Machine-learning estimates, not calculations

{"compound": "hexagonal YCu₅(0001)/trigonal CaCd₂P₂(0001)", "method": "ML-predicted r2SCAN+rVV10", "remark": "this method failed a lab check: work of separation", "interfacial work of separation [J/m2]": 1.62}
{"compound": "orthorhombic TiSi(210)/hexagonal YGa₂(112̄0)", "method": "ML-predicted r2SCAN+rVV10", "interfacial work of separation [J/m2]": 2.2}
{"compound": "bcc W(110)/cubic LiBr(110)", "method": "ML-predicted r2SCAN+rVV10", "remark": "this method failed a lab check: work of separation", "interfacial work of separation [J/m2]": 0.6}
{"compound": "monoclinic TaSe₃(001)/tetragonal InGaSb₂(112) [zincblende (110)]", "method": "ML-predicted r2SCAN+rVV10", "remark": "this method failed a lab check: work of separation", "interfacial work of separation [J/m2]": 0.4}
{"compound": "hexagonal BaAg₅(101̄0)/rhombohedral LiPb(101̄1)", "method": "ML-predicted r2SCAN+rVV10", "interfacial work of separation [J/m2]": 1.43}
{"compound": "hexagonal V₂AlC(0001)/rhombohedral AlF₃(0001)", "method": "ML-predicted r2SCAN+rVV10", "remark": "this method failed a lab check: work of separation", "interfacial work of separation [J/m2]": 1.86}
{"compound": "Pm-3n V3Sn(110) on Fm-3m Co2MnGe(110)", "method": "ML-predicted r2SCAN+rVV10", "interfacial work of separation [J/m2]": 5.01}
{"compound": "L10 NbIr(110)/tetragonal CuInS₂(110)", "method": "ML-predicted r2SCAN+rVV10", "remark": "this method failed a lab check: work of separation", "interfacial work of separation [J/m2]": 2.39}
{"compound": "spinel ZnAl₂S₄(110)/orthorhombic Sr₂Nb₂O₇(010)", "method": "ML-predicted r2SCAN+rVV10", "interfacial work of separation [J/m2]": 0.72}
{"compound": "Rh(001)/KTaO₃(110) stack", "method": "ML-predicted r2SCAN+rVV10", "remark": "this method failed a lab check: a work of adhesion's change between two substrates", "interfacial work of separation [J/m2]": 1.32}
{"compound": "antifluorite Rh₂P(111)/trigonal CaZn₂P₂(0001)", "method": "ML-predicted r2SCAN+rVV10", "remark": "this method failed a lab check: work of separation", "interfacial work of separation [J/m2]": 2.28}
{"compound": "rutile IrO₂(101)/rutile RuO₂(100)", "method": "ML-predicted r2SCAN+rVV10", "interfacial work of separation [J/m2]": 3.18}
{"compound": "tetragonal PdHg(111)/tetragonal Ti₂N(110)", "method": "ML-predicted r2SCAN+rVV10", "interfacial work of separation [J/m2]": 4.07}
{"compound": "PbFCl-type BaHBr(001)/cubic antiperovskite Ca₃PN(110)", "method": "ML-predicted r2SCAN+rVV10", "interfacial work of separation [J/m2]": 0.25}
{"compound": "Im-3m W(100) on C2/m Nb2Se(001)", "method": "ML-predicted r2SCAN+rVV10", "interfacial work of separation [J/m2]": 2.9}
{"compound": "cubic HfC(100)/rhombohedral KSmS₂(101̄4)", "method": "ML-predicted r2SCAN+rVV10", "remark": "this method failed a lab check: work of separation", "interfacial work of separation [J/m2]": 0.63}